Rough figures, taken from calculations and perturbed at random.

The (+/0) thermodynamic transition level above the valence band edge that approximate r²SCAN assigns to a defect pair of Y substituting for Al and Ca substituting for Al (Y_Al–Ca_Al) in wurtzite AlN is 0.19 eV.
The predicted ΔE relative to the closest pair (lowest found, q = +3, d = 4.4 Å) for a defect pair of vanadium substituting for Si and S substituting for C in 4H-SiC, using approximate r²SCAN, is 0.5 eV.
The entry for the Al dopant occupying Si site 3 in plane 2 of an amorphous Ti0.62Si0.38 contact to Si (1 Ti and 4 Si nearest neighbors, sample 1) records the approximate HSE06+SOC electron Schottky barrier shift ΔφBn as 0.4 eV.
Based on approximate HSE, the (+/0) thermodynamic transition level above the valence band edge for a defect pair of Ti substituting for Al and Hf substituting for Al (Ti_Al–Hf_Al) in wurtzite AlN (P6_3mc, hexagonal) is estimated at about 3.7 eV.
For a defect pair of Y substituting for Zr and Y substituting for Zr (Y_Zr–Y_Zr) in monoclinic ZrO2, the association energy (positive = bound) for neutral defects expected from approximate HSE is about 1.04 eV.
Within approximate r²SCAN, the E_seg (relative to bulk In0.5Al0.5As) for carbon occupying the arsenic site at the boundary between the In0.5Al0.5As layer and the underlying In0.5Ga0.5As(001) (impurity sheet density 1.44×10¹⁴ cm⁻²) comes to about -0.1 eV.
Approximate r²SCAN+rVV10 with HSE06 band edges predicts the barrier height for electrons going from the substrate to the film for the hexagonal WSe2(0001)/cubic PbSe(111) heterointerface to be -0.08 eV.
This section concerns the In0.5Al0.5As/InP(001) heterojunction with an interfacial F interstitial (impurity sheet density 1.43×10¹⁴ cm⁻²), whose E_seg (relative to bulk In0.5Al0.5As) in approximate r²SCAN is -0.04 eV.
